# Machine-learning estimates for possibly hypothetical materials

We ran ML-r²SCAN+rVV10 on a-SiZrNbBON (15.9 at.% Si, 7.6 at.% Zr, 6.9 at.% Nb, 5.8 at.% B, 46 at.% O and 17.9 at.% N) (remark: a learned potential made the glass) and found that its Young's modulus E is 102 GPa. When amorphous indium magnesium tellurium aluminum oxide (Mg/(In+Mg+Te+Al) = 0.18, Te/(In+Mg+Te+Al) = 0.12, Al/(In+Mg+Te+Al) = 0.1) is calculated with ML-r²SCAN+rVV10 (remark: a learned potential made the glass), the Young's modulus E is 103 GPa. When Fe–Co–B metallic glass (36 at.% Fe, 30 at.% Co and 34 at.% B) is calculated with ML-r²SCAN (remark: a learned potential made the glass; the modulus is about 15% above a fully relaxed glass's), the Young's modulus E is 212 GPa. When Ag–La–Si–Sb metallic glass (52 at.% Ag, 19 at.% La, 22 at.% Si and 7 at.% Sb) is calculated with ML-r²SCAN+rVV10 (remark: a learned potential made the glass), the Young's modulus E is 60 GPa. We ran ML-r²SCAN+rVV10 on a-SiCaYON (33 at.% Si, 5 at.% Ca, 3.3 at.% Y, 24.1 at.% O and 34.6 at.% N) (remark: a learned potential made the glass) and found that its Young's modulus E is 151 GPa. When Fe–Hf–Si metallic glass (66 at.% Fe, 16 at.% Hf and 18 at.% Si) is calculated with ML-r²SCAN (remark: a learned potential made the glass; the modulus is about 15% above a fully relaxed glass's), the Young's modulus E is 145 GPa. When a-SiMgON (32.5 at.% Si, 6.2 at.% Mg, 41.7 at.% O and 19.6 at.% N) is calculated with ML-r²SCAN+rVV10 (remark: a learned potential made the glass), the Young's modulus E is 124 GPa. We ran ML-r²SCAN+rVV10 on amorphous tantalum titanium zirconium hafnium oxide (Ti/(Ta+Ti+Zr+Hf) = 0.1, Zr/(Ta+Ti+Zr+Hf) = 0.08, Hf/(Ta+Ti+Zr+Hf) = 0.06) (remark: a learned potential made the glass) and found that its Young's modulus E is 99 GPa. When a-As–Se (19 at.% As and 81 at.% Se) is calculated with ML-r²SCAN+rVV10 (remark: a learned potential made the glass), the Young's modulus E is 13 GPa. When a-Ba–Te–S (56 at.% Ba, 24 at.% Te and 20 at.% S) is calculated with ML-r²SCAN+rVV10 (remark: a learned potential made the glass), the Young's modulus E is 28 GPa. When Cu–Mo–La metallic glass (55 at.% Cu, 40 at.% Mo and 5 at.% La) is calculated with ML-r²SCAN (remark: a learned potential made the glass; the modulus is about 15% above a fully relaxed glass's), the Young's modulus E is 106 GPa. We ran ML-r²SCAN+rVV10 on a-Si–B–N–O (16 at.% Si, 60 at.% B, 19 at.% N and 5 at.% O, 2.915 g/cm3) (remark: a learned potential made the glass) and found that its Young's modulus E is 339 GPa. We ran ML-r²SCAN+rVV10 on amorphous Sb51As20S18Te11 (remark: a learned potential made the glass) and found that its Young's modulus E is 27 GPa. We ran ML-r²SCAN+rVV10 on amorphous tellurium aluminum lanthanum indium oxide (Al/(Te+Al+La+In) = 0.32, La/(Te+Al+La+In) = 0.16, In/(Te+Al+La+In) = 0.13) (remark: a learned potential made the glass) and found that its Young's modulus E is 71 GPa. When a-As–Te–Se (48 at.% As, 5 at.% Te and 47 at.% Se) is calculated with ML-r²SCAN+rVV10 (remark: a learned potential made the glass), the Young's modulus E is 16 GPa. When amorphous tantalum silicon aluminum oxide (Si/(Ta+Si+Al) = 0.29, Al/(Ta+Si+Al) = 0.14) is calculated with ML-r²SCAN+rVV10 (remark: a learned potential made the glass), the Young's modulus E is 79 GPa. We ran ML-r²SCAN+rVV10 on amorphous Si81N9H10 at 2.501 g/cm³ (remark: a learned potential made the glass) and found that its Young's modulus E is 125 GPa. When Ta–Ca–Co–Cu metallic glass (66 at.% Ta, 14 at.% Ca, 12 at.% Co and 8 at.% Cu) is calculated with ML-r²SCAN (remark: a learned potential made the glass; the modulus is about 15% above a fully relaxed glass's), the Young's modulus E is 83 GPa. When amorphous La50Sc44Sr6 oxide is calculated with ML-r²SCAN+rVV10 (remark: a learned potential made the glass), the Young's modulus E is 95 GPa. We ran ML-r²SCAN+rVV10 on amorphous aluminum titanium oxide (Ti/(Al+Ti) = 0.34) (remark: a learned potential made the glass) and found that its Young's modulus E is 149 GPa. When a-Si–As–Se (16 at.% Si, 39 at.% As and 45 at.% Se) is calculated with ML-r²SCAN+rVV10 (remark: a learned potential made the glass), the Young's modulus E is 16 GPa. We ran ML-r²SCAN+rVV10 on amorphous indium phosphorus oxide (P/(In+P) = 0.5) (remark: a learned potential made the glass) and found that its Young's modulus E is 70 GPa. When a-Ta–Y–N–H (61 at.% Ta, 7 at.% Y, 26 at.% N and 6 at.% H, 2.353 g/cm3) is calculated with ML-r²SCAN+rVV10 (remark: a learned potential made the glass), the Young's modulus E is 201 GPa. We ran ML-r²SCAN+rVV10 on a-TaBiZrON (18.2 at.% Ta, 15.9 at.% Bi, 3.8 at.% Zr, 32.3 at.% O and 29.8 at.% N) (remark: a learned potential made the glass) and found that its Young's modulus E is 94 GPa.